Machine-learning estimates, not calculations

The La_Zr-N_i associate in ordered Hf0.5Zr0.5O2 [No. 7] (ordered alloy) was studied in ML-estimated HSE06, where its binding energy E_b for La_Zr′ + N_i^{•••••} ⇌ (La_Zr-N_i)^{••••} (energy cost of separating the pair) equals 1.27 eV.
The La_Hf-Ni_i associate in o-hafnium dioxide [No. 29] was studied in estimated HSE06, where its binding energy E_b for La_Hf′ + Ni_i′ ⇌ (La_Hf-Ni_i)′′ (energy cost of separating the pair) equals 0.26 eV.
Within ML-HSE06, the B_Sn-F_O associate in rutile stannic oxide is found to have a binding energy E_b for B_Sn^{•} + F_O^{•} ⇌ (B_Sn-F_O)^{••} (energy cost of separating the pair) of 0.51 eV.
Se on N's site next to Zn on B's site in BN [F-43m] was studied in ML-HSE06, where its binding energy E_b for Se_N^{•} + Zn_B′ ⇌ (Se_N-Zn_B)^{×} (energy cost of separating the pair) equals 0.79 eV.
Within estimated HSE06, interstitial Li next to interstitial Li in ceria (CeO2) [Fm-3m] is found to have a binding energy E_b for Li_i^{•} + Li_i^{•} ⇌ (Li_i-Li_i)^{••} (energy cost of separating the pair) of 0.11 eV.
The Hf_Si-Se_O associate in low quartz (silicon dioxide) was studied in ML-HSE06, where its binding energy E_b for Hf_Si^{×} + Se_O^{••} ⇌ (Hf_Si-Se_O)^{••} (energy cost of separating the pair) equals 1.76 eV.
The F_Se-Fe_i associate in 2H-tungsten(IV) selenide was studied in ML-predicted HSE06, where its binding energy E_b for F_Se′ + Fe_i^{×} ⇌ (F_Se-Fe_i)′ (energy cost of separating the pair) equals 0.88 eV.
The Te_N-Te_N associate in alpha-gallium(III) nitride was studied in surrogate HSE06, where its binding energy E_b for E_F = E_v + E_g/2 (energy cost of separating the pair) equals -0.31 eV.
The Al_Ti-Li_Ti associate in anatase titania was studied in estimated HSE06, where its binding energy E_b for Al_Ti′ + Li_Ti′′′ ⇌ (Al_Ti-Li_Ti)′′′′ (energy cost of separating the pair) equals -0.15 eV.
Within estimated HSE06, a defect pair of a zinc-site vacancy and substitutional potassium on the zinc site in zinc-blende ZnSe is found to have a binding energy E_b for neutral defects (energy cost of separating the pair) of 1.35 eV.
The Si_Cu-Be_i associate in cuprite (dicopper oxide) was studied in ML-predicted HSE06, where its binding energy E_b for neutral defects (energy cost of separating the pair) equals 0.43 eV.
A complex of substitutional beryllium on the lanthanum site and vanadium in an interstitial position in hexagonal lanthanum(III) oxide was studied in ML-HSE06, where its binding energy E_b for Be_La′ + vanadium_i^{•••} ⇌ (Be_La-vanadium_i)^{••} (energy cost of separating the pair) equals 2.01 eV.
Within ML-estimated HSE06, a complex of substitutional vanadium on the carbon site and substitutional vanadium on the silicon site in 4H-carborundum is found to have a binding energy E_b for vanadium_C^{×} + vanadium_Si′ ⇌ (vanadium_C-vanadium_Si)′ (energy cost of separating the pair) of 1.09 eV.
The In_Si-Lu_Si associate in c-elemental silicon was studied in ML-estimated HSE06, where its binding energy E_b for p-type limit, E_F = E_v (energy cost of separating the pair) equals 1.33 eV.
The As_O-La_Al associate in sapphire (aluminium oxide) was studied in ML-HSE06, where its binding energy E_b for As_O^{×} + La_Al^{×} ⇌ (As_O-La_Al)^{×} (energy cost of separating the pair) equals 0.54 eV.
The In_Ga-Cl_i associate in zincblende gallium(III) antimonide was studied in ML-predicted HSE06, where its binding energy E_b for neutral defects (energy cost of separating the pair) equals 0.09 eV.
The P_In-Sn_In associate in CuAu-I ordered In0.5Ga0.5As [No. 115] (ordered alloy) was studied in ML-predicted HSE06, where its binding energy E_b for P_In^{••} + Sn_In^{•} ⇌ (P_In-Sn_In)^{•••} (energy cost of separating the pair) equals -0.5 eV.
Within ML-estimated HSE06, the Ca_Ti-Na_Ti associate in tetragonal strontium titanium oxide [No. 140] is found to have a binding energy E_b for Ca_Ti^{×} + Na_Ti′ + h⁺ ⇌ (Ca_Ti-Na_Ti)^{×} (energy cost of separating the pair) of 0.74 eV.
The Mo_Zr-v_Zr associate in monoclinic zirconium oxide was studied in surrogate HSE06, where its binding energy E_b for Mo_Zr^{••} + v_Zr′ ⇌ (Mo_Zr-v_Zr)^{•} (energy cost of separating the pair) equals 0.81 eV.
The P_O-Cl_i associate in bixbyite indium sesquioxide [No. 206] was studied in ML-predicted HSE06, where its binding energy E_b for P_O^{•} + Cl_i^{•} ⇌ (P_O-Cl_i)^{••} (energy cost of separating the pair) equals 0.28 eV.
The As_Sc-Mn_Sc associate in cubic scandium(III) oxide was studied in ML-estimated HSE06, where its binding energy E_b for As_Sc^{••} + Mn_Sc′ ⇌ (As_Sc-Mn_Sc)^{•} (energy cost of separating the pair) equals 0.92 eV.
Within estimated HSE06, the Ni_Si-K_i associate in sinoite (disilicon dinitride oxide) is found to have a binding energy E_b for n-type limit, E_F = E_c (energy cost of separating the pair) of 0.66 eV.
Within ML-HSE06, As on O's site next to Li on Sn's site in alpha-SnO [P4/nmm] is found to have a binding energy E_b for As_O′ + Li_Sn′ + 3 h⁺ ⇌ (As_O-Li_Sn)^{•} (energy cost of separating the pair) of 1.13 eV.
Within ML-predicted HSE06, the Ti_Si-Zn_Si associate in ZrSiO4 (zirconium orthosilicate) [No. 141] is found to have a binding energy E_b for Ti_Si^{×} + Zn_Si′′ ⇌ (Ti_Si-Zn_Si)′′ (energy cost of separating the pair) of 0.15 eV.
B on Zn's site next to Y on Ga's site in InGaZnO4 [P2/m] (an ordered alloy) was studied in estimated HSE06, where its binding energy E_b for B_Zn^{•} + Y_Ga^{•} ⇌ (B_Zn-Y_Ga)^{••} (energy cost of separating the pair) equals 0.3 eV.
The Be_Hf-v_Hf associate in HfSiO4 (hafnium orthosilicate) [No. 141] was studied in ML-HSE06, where its binding energy E_b for Be_Hf′ + v_Hf^{×} ⇌ (Be_Hf-v_Hf)′ (energy cost of separating the pair) equals 1.47 eV.
The C_P-Li_In associate in zincblende indium(III) phosphide [No. 216] was studied in ML-predicted HSE06, where its binding energy E_b for E_F = E_v + E_g/2 (energy cost of separating the pair) equals -0.43 eV.
Interstitial Li next to interstitial Ni in zinc-blende GaAs [F-43m] was studied in surrogate HSE06, where its binding energy E_b for n-type limit, E_F = E_c (energy cost of separating the pair) equals 0.14 eV.
The P_S-Y_W associate in tungstenite (tungsten disulphide) [No. 194] was studied in surrogate HSE06, where its binding energy E_b for P_S^{×} + Y_W^{×} ⇌ (P_S-Y_W)^{×} (energy cost of separating the pair) equals 0.64 eV.
N on C's site next to Si on C's site in C [Fd-3m] was studied in ML-estimated HSE06, where its binding energy E_b for p-type limit, E_F = E_v (energy cost of separating the pair) equals 1.14 eV.
As on Ga's site next to Zr on Ga's site in β-Ga2O3 [C2/m] was studied in ML-HSE06, where its binding energy E_b for n-type limit, E_F = E_c (energy cost of separating the pair) equals 0.21 eV.
Within surrogate HSE06, the Zn_Mg-H_i associate in rocksalt magnesia is found to have a binding energy E_b for neutral defects (energy cost of separating the pair) of 0.7 eV.